# Machine-learning estimates for materials that may not exist (not calculations)

We ran ML-r2SCAN with hybrid band edges on an a-Ti0.6Si0.4O2/Si gate stack (remark: a learned potential made the glass; this method failed a lab check) and found that its electron barrier is 0.71 eV.
We ran ML-r2SCAN with hybrid band edges on amorphous Sc0.7Ca0.3O1.35 on monolayer MoS2 (remark: a learned potential made the glass; this method failed a lab check) and found that its electron barrier is 3.30 eV.
We ran ML-r2SCAN with hybrid band edges on amorphous In0.8Ta0.2O1.46N0.16 on GaN (remark: a learned potential made the glass; this method failed a lab check) and found that its electron barrier is -0.92 eV.
When an a-Ta0.9Nb0.1O2.5/MoS2 monolayer gate stack is calculated with ML-r2SCAN with hybrid band edges (remark: a learned potential made the glass; this method failed a lab check), the electron barrier is 0.97 eV.
We ran ML-r2SCAN with hybrid band edges on an a-Zn0.8Ta0.2O1.3/4H-SiC gate stack (remark: a learned potential made the glass; this method failed a lab check) and found that its electron barrier is -0.96 eV.
When an a-Ba0.7Ga0.3O1.15/4H-SiC gate stack is calculated with ML-r2SCAN with hybrid band edges (remark: a learned potential made the glass; this method failed a lab check), the electron barrier is -0.03 eV.
We ran ML-r2SCAN with hybrid band edges on an a-Y0.8Ta0.2O1.7/InSb gate stack (remark: a learned potential made the glass; this method failed a lab check) and found that its electron barrier is 3.10 eV.
We ran ML-r2SCAN with hybrid band edges on an a-Si0.8Ta0.2O2.1/4H-SiC gate stack (remark: a learned potential made the glass; this method failed a lab check) and found that its electron barrier is 1.90 eV.
We ran ML-r2SCAN with hybrid band edges on an a-Ta0.8Sr0.2O2.2/WS2 monolayer gate stack (remark: a learned potential made the glass; this method failed a lab check) and found that its electron barrier is 1.24 eV.
When an a-B2O3/Si gate stack is calculated with ML-r2SCAN with hybrid band edges (remark: a learned potential made the glass; this method failed a lab check), the electron barrier is 3.71 eV.
When an a-Zr0.8Ge0.2O2/4H-SiC gate stack is calculated with ML-r2SCAN with hybrid band edges (remark: a learned potential made the glass; this method failed a lab check), the electron barrier is 0.55 eV.
When an a-BaSiO3/4H-SiC gate stack is calculated with ML-r2SCAN with hybrid band edges (remark: a learned potential made the glass; this method failed a lab check), the electron barrier is 1.41 eV.
When amorphous Zr0.7Ti0.3O1.71N0.19 on GaN is calculated with ML-r2SCAN with hybrid band edges (remark: a learned potential made the glass; this method failed a lab check), the electron barrier is 0.77 eV.
When an a-Hf0.9Al0.1O1.95/4H-SiC gate stack is calculated with ML-r2SCAN with hybrid band edges (remark: a learned potential made the glass; this method failed a lab check), the electron barrier is 0.94 eV.
When amorphous Sc0.9Mg0.1O1.45 on GaAs is calculated with ML-r2SCAN with hybrid band edges (remark: a learned potential made the glass; this method failed a lab check), the electron barrier is 2.00 eV.
When an a-Al0.5Ga0.5O0.33N0.78/Si gate stack is calculated with ML-r2SCAN with hybrid band edges (remark: a learned potential made the glass; this method failed a lab check), the electron barrier is 0.23 eV.
When an a-La0.6Si0.4O1.7/Si gate stack is calculated with ML-r2SCAN with hybrid band edges (remark: a learned potential made the glass; this method failed a lab check), the electron barrier is 2.37 eV.
When amorphous Al0.7Hf0.3O1.65 on InAs is calculated with ML-r2SCAN with hybrid band edges (remark: a learned potential made the glass; this method failed a lab check), the electron barrier is 3.67 eV.
When amorphous Al0.8Sc0.2O1.5 on InGaP2 is calculated with ML-r2SCAN with hybrid band edges (remark: a learned potential made the glass; this method failed a lab check), the electron barrier is 2.35 eV.
When an a-B0.6Hf0.4N1.13/3C-SiC gate stack is calculated with ML-r2SCAN with hybrid band edges (remark: a learned potential made the glass; this method failed a lab check), the electron barrier is 1.74 eV.
When an a-Sc0.6Pr0.4O1.5/SiGe gate stack is calculated with ML-r2SCAN with hybrid band edges (remark: a learned potential made the glass; this method failed a lab check; 4f levels left out), the electron barrier is 2.16 eV.
We ran ML-r2SCAN with hybrid band edges on amorphous Si0.9Al0.1O1.67N0.19 on 3C-SiC (remark: a learned potential made the glass; this method failed a lab check) and found that its electron barrier is 3.60 eV.
When an a-Hf0.8Ti0.2O1.71N0.19/4H-SiC gate stack is calculated with ML-r2SCAN with hybrid band edges (remark: a learned potential made the glass; this method failed a lab check), the electron barrier is 0.15 eV.
When amorphous Be0.8Hf0.2O1.2 on GaN is calculated with ML-r2SCAN with hybrid band edges (remark: a learned potential made the glass; this method failed a lab check), the electron barrier is 2.61 eV.